{"compound": "indium telluride InTe", "space_group": "P-6m2, #187", "system": "In–Te antisite pair, charge: 0", "method": "ML-r²SCAN+rVV10", "energy cost of swapping two nearby atoms [eV]": 2.87}
{"compound": "Ir-Pt-Cu-Ga compound IrPtCuGa", "space_group": "F-43m, #216", "system": "Ga–Pt antisite pair, charge: 0", "method": "ML-r2SCAN", "energy cost of swapping two nearby atoms [eV]": 1.28}
{"compound": "Na5RuO4", "space_group": "C2/m", "system": "Ru and Na on each other's sites, charge: 0", "method": "ML-r2SCAN", "energy cost of swapping two nearby atoms [eV]": 2.51}
{"compound": "Ti-Cu-In compound TiCuIn", "space_group": "P63mc, #186", "system": "Cu–Ti antisite pair, charge: 0", "method": "ML-r2SCAN", "energy cost of swapping two nearby atoms [eV]": 1.36}